{"formula": "ordered Ca0.5Sr0.5S", "sg": "P4/mmm", "xc": "ML-r²SCAN+rVV10", "electron band mass [m_e]": 0.42}
{"formula": "Y3AuN", "sg": "Cmcm", "xc": "ML-r²SCAN, quasi-harmonic to first order", "αV/3 at room temperature (r2SCAN) [ppm/°C]": 10.3}
{"formula": "monolayer GeSe contacted by Os(10-10)", "xc": "ML-r²SCAN+rVV10 with HSE06 band edges", "remark": "this method failed a lab check", "n-SBH [eV]": 0.76}
{"formula": "amorphous Ge17Sn8Se75", "xc": "ML-r²SCAN+rVV10", "remark": "a learned potential made the glass", "Young's modulus [GPa]": 14.6}
{"formula": "CsPaS3", "sg": "P63/mmc", "xc": "ML-HSEsol", "ΔEf [eV/atom]": -1.78}
{"formula": "monolayer WSSe (S side down) on Cu3Au(111)", "xc": "ML-r²SCAN+rVV10", "unrelaxed work of adhesion [J m⁻²]": 0.72}
{"formula": "KSb", "sg": "P2_1/c", "case": "point defect N_Sb", "xc": "ML-r²SCAN+rVV10 with HSE06 band edges", "remark": "further charges may be stable", "charge-state transition level (1−/0) referenced to the VBM [eV]": 1.20}
{"formula": "Tl2Mg2P2Se6", "sg": "C2/m", "case": "(110) facet, from the bulk band edges", "xc": "ML-HSE06", "E_vac − E_VBM [eV]": 5.53}
{"formula": "Mg6Ge2Si", "sg": "Immm", "case": "at 300 K", "xc": "ML-r²SCAN", "isotopically pure lattice thermal conductivity [W/m·K]": 7.3}
{"formula": "β-Al0.5In0.25Ga1.25O3/β-(AlxGa1−x)2O3 (x = 0.75) on β-Al1.25In0.25Ga0.5O3(−201)", "xc": "an ML model of a dielectric-dependent hybrid with spin–orbit coupling", "remark": "this method failed a lab check", "conduction band offset ΔEc (positive if lower in β-Al0.5In0.25Ga1.25O3) [eV]": 0.97}
{"formula": "δ-Ni2Si(001)/orthorhombic PbO(100)", "xc": "ML-r²SCAN+rVV10 with HSE06 band edges", "remark": "this method failed a lab check", "n-SBH [eV]": 0.74}
{"formula": "MnNi7Ag3Ir", "sg": "P4/mmm", "case": "(110) facet", "xc": "ML-r²SCAN", "E_vac − EF [eV]": 4.64}
{"formula": "RbYTe2", "sg": "P63/mmc", "case": "(0001) surface", "xc": "ML-r²SCAN", "E_vac − E_VBM [eV]": 1.64}
{"formula": "Cs2SrBeSb2", "sg": "I4/m", "xc": "ML-r²SCAN+rVV10", "hole mass [m_e]": 1.00}
{"formula": "CsKNa2H4S4", "sg": "I4/m", "case": "Na vacancy, in the growth that favours it most", "xc": "ML-r²SCAN+rVV10 with HSE06 band edges", "remark": "further charges may be stable", "defect formation enthalpy with the Fermi energy at midgap [eV]": 0.18}
{"formula": "Bi", "sg": "R-3m", "case": "single gallium impurity atom", "xc": "ML-r²SCAN+rVV10", "dissolution energy from the elemental solute [eV]": 0.59}